GeO8Sn6 (110) surface (space group F-43m, cubic), from the bulk band edges / ML-HSE06 / IP 5.3 eV
Al0.125Ga0.875As0.125P0.875/Al0.875Ga0.125As0.125P0.875 on GaAs(001) / ML-HSE06+SOC (remark: this method failed a lab check) / band offset VBM(first layer) − VBM(second layer) 0.5 eV
a-Bi2O3-GeO2 (molar ratio 43.9:56.1) / ML-r2SCAN with HSE06's shift (remark: a learned potential made the glass; this method failed a lab check) / estimated Tauc gap energy E_T 3.7 eV
CuPd(110) on a TiSi(210) (FeB type) substrate / ML-r2SCAN+rVV10 (remark: this method failed a lab check) / ideal work of separation 3.6 J/m²
Ga2NpRu2 (space group I4/mmm, tetragonal) / ML-r2SCAN / electrical resistivity at 300 K 37 micro-ohm cm
Co2InTb2 (010) surface (space group Cmmm, orthorhombic) / ML-r2SCAN / E_vac − E_F 4.0 eV
O8RbRu2 (space group R-3m, rhombohedral) / ML-r2SCAN / incompressibility 16 GPa
MgSc2 (space group I-4, tetragonal) / ML-r2SCAN / free-carrier plasma frequency 1.8 eV
K2HBr (space group Pnma) / ML-r2SCAN+rVV10 / incompressibility 16 GPa
W37Hf32Sr17B14 metallic glass / ML-r2SCAN (remark: a learned potential made the glass) / mass per unit volume 11.3 g/cc
Fe6Ga (space group I4132), (100) surface / ML-RPBE / RPBE ΔE_ads(*H) -0.5 eV
AgGeO5Sb (space group C2/c, monoclinic), nitrogen substitutional on oxygen (N_{O}) / ML-DD-RSH-CAM (remark: further charges may be stable) / E(+/0) - E_VBM 0.6 eV